# Predictions of a model fitted to DFT (not simulated directly)

an ML model of the study of a defect (r²SCAN, against HSE06's band edges) run on BaSrAlNbO6 [F-43m], Cu interstitial defect (Cu_i) (remark: further charges may be stable) finished: formation energy of the defect with the Fermi level at mid-gap, under growth conditions that favour it = 4.2 eV
ML-r²SCAN with HSE06 band edges run on ScGeO2(BO3) [Cc], O self-interstitial (O_i), under the most favorable growth conditions for the defect (remark: further charges may be stable) finished: formation energy (EF = Eg/2) = 2.9 eV
ML-r²SCAN with HSE06 band edges run on YPdBi [F-43m], Pd vacancy, in the growth that favours it most (remark: further charges may be stable) finished: formation energy (EF = Eg/2) = 0.3 eV
ML-r²SCAN with HSE06 band edges run on Ba3AlO3NHF [Cmce], H vacancy defect (VH), under the most favorable growth conditions for the defect (remark: further charges may be stable) finished: formation energy (EF = Eg/2) = 0.1 eV
ML-r²SCAN+rVV10 with HSE06 band edges run on La3Au3Bi4 [I-43d], Au vacancy defect (VAu), under the most favorable growth conditions for the defect (remark: further charges may be stable) finished: formation energy (EF = Eg/2) = 0.3 eV
ML-r²SCAN with HSE06 band edges run on ordered CuBSe0.5S1.5 [C2], Ru dopant on a Cu site (RuCu), under the most favorable growth conditions for the defect (remark: further charges may be stable) finished: formation energy (EF = Eg/2) = 3.3 eV
ML-r²SCAN with HSE06 band edges run on RbSn2(VO4)3 [R-3], Rb self-interstitial (Rb_i), under the most favorable growth conditions for the defect (remark: further charges may be stable) finished: formation energy (EF = Eg/2) = 0.0 eV
ML-r²SCAN with HSE06 band edges run on Cs7LaTm7Cu3O20 [R-3m], Mg on Tm's site, in the growth that favours it most (remark: further charges may be stable) finished: formation energy (EF = Eg/2) = 1.0 eV
ML-r²SCAN with HSE06 band edges run on iron ditelluride [Pnnm], As dopant on a Te site (AsTe), under the most favorable growth conditions for the defect (remark: further charges may be stable) finished: formation energy (EF = Eg/2) = 0.3 eV
ML-r²SCAN with HSE06 band edges run on La3MoO6 [C2/m], H interstitial defect (H_i), under the most favorable growth conditions for the defect (remark: further charges may be stable) finished: formation energy (EF = Eg/2) = 1.0 eV
ML-r²SCAN+rVV10 with HSE06 band edges run on TeSe2 [R-3m], As dopant on a Se site (AsSe), under the most favorable growth conditions for the defect (remark: further charges may be stable) finished: formation energy (EF = Eg/2) = 0.7 eV
an ML model of the study of a defect (r²SCAN+rVV10, against HSE06's band edges) run on In3GaSb4 [P-43m], interstitial H (remark: further charges may be stable) finished: formation energy of the defect with the Fermi level at mid-gap, under growth conditions that favour it = 1.7 eV